Estimated by a model fitted to DFT

| compound | method | remark | result |
|---|---|---|---|
| I4/mcm W2B(101) on P63/mmc Nb2AlC(0001) | ML-estimated r2SCAN+rVV10 | - | work of separation (WoS) 5.7 J m-2 |
| monoclinic TaSe₃ (001)/orthorhombic Y₄C₅ (010) stack | ML-estimated r2SCAN+rVV10 | - | work of separation (WoS) 2 J m-2 |
| CrB-type NiB (010)/monoclinic In₂Ge₂O₇ (010) stack | ML-estimated r2SCAN+rVV10 | this method failed a lab check: work of separation | work of separation (WoS) 1.18 J m-2 |
| R-3m RbDyO2(10-14) on I4/mmm Ba4As2O(001) | ML-estimated r2SCAN+rVV10 | - | work of separation (WoS) 0.67 J m-2 |
| orthorhombic InS (010)/orthorhombic Ag₂GeS₃ (100) stack | ML-estimated r2SCAN+rVV10 | - | work of separation (WoS) 0.27 J m-2 |
| film of Pb (001) on LaAlO₃ (10−10) (rhombohedral perovskite structure) | ML-estimated r2SCAN+rVV10 | this method failed a lab check: a work of adhesion's change between two substrates | interfacial cleavage energy 0.49 J m-2 |
| I41/amd WB(001) on P6/mmm ZrB2(10-11) | ML-estimated r2SCAN+rVV10 | - | work of separation (WoS) 4.2 J m-2 |
| R-3 Mo3Te4(01-12) on Pm-3m TbZn(110) | ML-estimated r2SCAN+rVV10 | - | work of separation (WoS) 1.83 J m-2 |
| α-Ti₃AlC₂ (0001)/face-centered cubic Rh (111) stack | ML-estimated r2SCAN+rVV10 | - | work of separation (WoS) 5.91 J m-2 |
| face-centered cubic Pb (100)/β-Li₃Sb (100) stack | ML-estimated r2SCAN+rVV10 | this method failed a lab check: work of separation | work of separation (WoS) 0.68 J m-2 |
| Ga(010) on Hf-ended HfB2(0001) (aluminium diboride structure) | ML-estimated r2SCAN+rVV10 | this method has passed no lab check, and failed one on pairs that react | interfacial cleavage energy 3.68 J m-2 |
| cubic CoSi (100)/monoclinic TiO (20-1) stack | ML-estimated r2SCAN+rVV10 | - | work of separation (WoS) 2.65 J m-2 |
| C11b TaNi₂ (110)/orthorhombic Sn₂S₃ (001) stack | ML-estimated r2SCAN+rVV10 | this method failed a lab check: work of separation | work of separation (WoS) 2.5 J m-2 |
| P6/mmm LaZn5(10-10) on P63/mmc TiSe(10-10) | ML-estimated r2SCAN+rVV10 | - | work of separation (WoS) 1.33 J m-2 |
| rhombohedral YOF (0001)/orthorhombic La₃TaO₇ (001) stack | ML-estimated r2SCAN+rVV10 | - | work of separation (WoS) 0.75 J m-2 |
| Pmmn Ag3Sn(100) on Pm-3m Fe4N(111) | ML-estimated r2SCAN+rVV10 | - | work of separation (WoS) 2.86 J m-2 |